Estimated by a model fitted to DFT

[ML-predicted r2SCAN+rVV10] P63/mmc PdTe(0001) on Pm-3m ThRh3(111): work of separation = 2.5 J/m^2
[ML-predicted r2SCAN+rVV10] Cmcm LaRh(010)/Pm-3n W(100) stack: work of separation = 3.1 J/m^2
[ML-predicted r2SCAN+rVV10] Cmcm HfSi2(010)/P63/mcm Zr5Ge3(10-10) stack: work of separation = 4.1 J/m^2
[ML-predicted r2SCAN+rVV10] Fd-3m LuIr2(111)/P-3m1 BaMg2As2(0001) stack (remark: this method failed a lab check: work of separation): work of separation = 2 J/m^2
[ML-predicted r2SCAN+rVV10] Fm-3m Cu(100) on Pmmn Ag3Sn(001): work of separation = 2.4 J/m^2
[ML-predicted r2SCAN+rVV10] I4/mcm Ta2Ni(110)/P-62m CaAgAs(10-10) stack (remark: this method failed a lab check: work of separation): work of separation = 3.1 J/m^2
[ML-predicted r2SCAN+rVV10] Pnnm PtGe2(010) on Im-3m Ta(100): work of separation = 3.8 J/m^2
[ML-predicted r2SCAN+rVV10] Sc(0001) on Si-ended Ti3SiC2(0001) (312 MAX structure) (remark: this method has passed no lab check, and failed one on pairs that react): work of separation = 4.1 J/m^2